# A fitted model's guesses for real and hypothetical materials (not calculations)

1. Ba2MgNi3O6 (P4/mmm, tetragonal): ML-DFT-r2SCAN elastic shear modulus 50 GPa
2. interface of Al0.0625Ga0.9375As0.5625Sb0.4375 with Al0.9375Ga0.0625As0.6875Sb0.3125, strained to InP (110): ML-HSE06 + spin-orbit coupling (remark: this method failed a lab check) conduction-band offset (second layer minus the first layer) 0.40 eV
3. interface of InxGa1−xAs (x = 0.1875) with aluminum arsenide, strained to In0.125Al0.875P (001): ML-HSE06 + spin-orbit coupling (remark: this method failed a lab check) conduction-band offset (second layer minus the first layer) -0.04 eV
4. TiNi2Ga/aluminum nitride (000-1): ML-DFT-r2SCAN interface energy E_int 2.00 J m⁻²
5. BeHfN2 (Pna2_1, orthorhombic), hafnium antisite on the nitrogen site (Hf_N): ML-r2SCAN with HSE06 band edges (remark: further charges may be stable) (0/−1) charge transition level above the VBM 3.19 eV
6. PdZr3S6 (R-3, rhombohedral): ML-DFT-r2SCAN compression modulus 60 GPa
7. tungsten digermanide/β-Ga2O3(-201): ML-r2SCAN with HSE06 band edges (remark: this method failed a lab check) n-type Schottky barrier height 0.53 eV
8. Ca2Si4CN (P-3m1, trigonal): ML-DFT-r2SCAN E_form -0.53 eV/atom